Approximate values: calculated results with some random noise added.

Next is a Mo$_{x}$W$_{1-x}$S$_{2}$ (x = 0.25)/MoTeS van der Waals heterostructure (remark: this method failed a lab check: barrier for holes), where approximate r2SCAN+rVV10 with HSE06 band edges puts the band offset VBM(MoTeS) − VBM(Mo$_{0.25}$W$_{0.75}$S$_{2}$) at about 0.2 eV.
Approximate r2SCAN+rVV10 with HSE06 band edges puts the band offset VBM(MoSe$_{2}$) − VBM(Mo$_{0.5}$W$_{0.5}$Te$_{2}$) for a Mo$_{x}$W$_{1-x}$Te$_{2}$ (x = 0.5)/molybdenum diselenide van der Waals heterostructure (remark: this method failed a lab check: barrier for holes) at about -0.75 eV.
In this work, the band offset VBM(WS$_{2}$) − VBM(MoTeSe) for a MoTeSe/tungsten disulfide van der Waals heterostructure (remark: this method failed a lab check: barrier for holes) at the approximate r2SCAN+rVV10 with HSE06 band edges level is -0.40 eV.
Entry for an indium monoselenide/tungsten diselenide van der Waals heterostructure (remark: this method failed a lab check: barrier for holes): approximate r2SCAN+rVV10 with HSE06 band edges band offset VBM(WSe$_{2}$) − VBM(InSe) = about 0.9 eV.
Approximate r2SCAN+rVV10 with HSE06 band edges predicts the band offset VBM(WS$_{2}$) − VBM(YOI) for an yttrium oxyiodide/tungsten disulfide van der Waals heterostructure (remark: this method failed a lab check: barrier for holes) to be about 1.3 eV.
Our approximate r2SCAN+rVV10 with HSE06 band edges estimate of the band offset VBM(WSe$_{2}$) − VBM(GeBi$_{2}$Te$_{4}$) for a GeBi$_{2}$Te$_{4}$/tungsten diselenide van der Waals heterostructure (remark: this method failed a lab check: barrier for holes) is about 0.25 eV.
For reference, the approximate r2SCAN+rVV10 with HSE06 band edges band offset VBM(Bi$_{2}$Se$_{3}$) − VBM(SnS$_{2}$) for a tin disulfide/bismuth selenide van der Waals heterostructure (remark: this method failed a lab check: barrier for holes) is 0.8 eV.
[approximate r2SCAN+rVV10 with HSE06 band edges] The band offset VBM(WS$_{2}$) − VBM(ZrSe$_{2}$) for a zirconium diselenide/tungsten disulfide van der Waals heterostructure (remark: this method failed a lab check: barrier for holes) is 0.04 eV.
For reference, the approximate r2SCAN+rVV10 with HSE06 band edges band offset VBM(WSeS) − VBM(MoSeS) for a molybdenum sulfide selenide/tungsten sulfoselenide van der Waals heterostructure (remark: this method failed a lab check: barrier for holes) is about -0.03 eV.
In the approximate r2SCAN+rVV10 with HSE06 band edges description of MoTeS on GaS (remark: this method failed a lab check: barrier for holes), the band offset VBM(GaS) − VBM(MoTeS) is -0.74 eV.
In the approximate r2SCAN+rVV10 with HSE06 band edges description of a molybdenum diselenide/In2Se3-down van der Waals heterostructure (remark: this method failed a lab check: barrier for holes), the band offset VBM(In$_{2}$Se$_{3}$-down) − VBM(MoSe$_{2}$) is about -0.2 eV.
